{"formula": "LaNi2SnP", "sg": "P4/nmm", "xc": "ML-HSE06", "predicted band gap [eV]": 0.00}